Crystal  Space group  Case  Theory  Remark  Acceptor ionization energy (0/−1) [eV]
Li3AlS2  P-3m1  manganese at the aluminum position  ML-DD-RSH-CAM  further charges may be stable  1.0